{"formula": "monoclinic TiAl4O8", "sg": "No. 12", "case": "vanadium substitutional on titanium", "xc": "ML-HSE06 hybrid DFT", "remark": "further charges may be stable", "(+/0) thermodynamic transition level above the valence band edge [eV]": 1.52}
{"formula": "orthorhombic Ga2O3", "sg": "No. 60", "case": "chlorine substitutional on oxygen (ClO)", "xc": "ML-HSE06 hybrid DFT", "remark": "further charges may be stable", "(+/0) thermodynamic transition level above the valence band edge [eV]": 4.35}
{"formula": "orthorhombic ordered In0.5Al0.5N", "sg": "No. 26", "case": "hydrogen interstitial (H_i)", "xc": "ML-DD-RSH-CAM", "remark": "further charges may be stable", "(+/0) thermodynamic transition level above the valence band edge [eV]": 2.81}
{"formula": "rhombohedral Ga7Se10", "sg": "No. 155", "case": "selenium-site vacancy (VSe)", "xc": "ML-r²SCAN+rVV10 with HSE06 band edges", "remark": "further charges may be stable", "(+/0) thermodynamic transition level above the valence band edge [eV]": 0.71}
{"formula": "tetragonal SnZnAs2", "sg": "No. 122", "case": "arsenic-site vacancy (VAs)", "xc": "ML-r²SCAN with HSE06 band edges", "remark": "further charges may be stable", "(+/0) thermodynamic transition level above the valence band edge [eV]": 0.33}
{"formula": "cubic PbCa3S4", "sg": "No. 217", "case": "tungsten substitutional on sulfur (WS)", "xc": "ML-HSE06 hybrid DFT", "remark": "further charges may be stable", "(+/0) thermodynamic transition level above the valence band edge [eV]": 1.33}
{"formula": "AgMg2GaS4", "sg": "I-42m", "case": "Ni on Mg's site", "xc": "ML-DD-RSH-CAM", "remark": "further charges may be stable", "(+/0) thermodynamic transition level above the valence band edge [eV]": 0.92}
{"formula": "monoclinic Bi2SeS2", "sg": "No. 12", "case": "bismuth antisite on the selenium site (BiSe)", "xc": "ML-r²SCAN+rVV10 with HSE06 band edges", "remark": "further charges may be stable", "(+/0) thermodynamic transition level above the valence band edge [eV]": 0.96}
{"formula": "rhombohedral Sr7ZrB6O18", "sg": "No. 148", "case": "chlorine substitutional on oxygen (ClO)", "xc": "ML-r²SCAN with HSE06 band edges", "remark": "further charges may be stable", "(+/0) thermodynamic transition level above the valence band edge [eV]": 4.29}
{"formula": "tetragonal VNbCu6S8", "sg": "No. 111", "case": "sulfur-site vacancy (v_S)", "xc": "ML-HSE06 hybrid DFT", "remark": "further charges may be stable", "(+/0) thermodynamic transition level above the valence band edge [eV]": 0.93}
{"formula": "HfMo2O8", "sg": "C2/c", "case": "interstitial H", "xc": "ML-DD-RSH-CAM", "remark": "further charges may be stable", "(+/0) thermodynamic transition level above the valence band edge [eV]": 3.69}
{"formula": "tetragonal PdZn2O4", "sg": "No. 91", "case": "vanadium substitutional on palladium", "xc": "ML-r²SCAN with HSE06 band edges", "remark": "further charges may be stable", "(+/0) thermodynamic transition level above the valence band edge [eV]": 1.77}
{"formula": "Si2Se3S", "sg": "Cm", "case": "Te on Si's site", "xc": "ML-HSE06 hybrid DFT", "remark": "further charges may be stable", "(+/0) thermodynamic transition level above the valence band edge [eV]": 0.63}
{"formula": "CaZn2Sb2", "sg": "P-3m1", "case": "Pr on Ca's site", "xc": "ML-HSE06 hybrid DFT", "remark": "further charges may be stable; 4f levels left out", "(+/0) thermodynamic transition level above the valence band edge [eV]": 0.44}
{"formula": "ZnGaPS", "sg": "P3m1", "case": "Cl on S's site", "xc": "ML-r²SCAN+rVV10 with HSE06 band edges", "remark": "further charges may be stable", "(+/0) thermodynamic transition level above the valence band edge [eV]": 2.47}
{"formula": "HfGeO4", "sg": "I41/amd", "case": "Al on Ge's site", "xc": "ML-DD-RSH-CAM", "remark": "further charges may be stable", "(+/0) thermodynamic transition level above the valence band edge [eV]": 1.14}